Surrogate-model predictions

monoclinic HfO2 in P21/c, Te on O's site next to Zr on Hf's site; ML-HSE06; binding energy (positive if they attract) (Te_O(+2) + Zr_Hf(0) → Te_O–Zr_Hf(+2)): 0.19 eV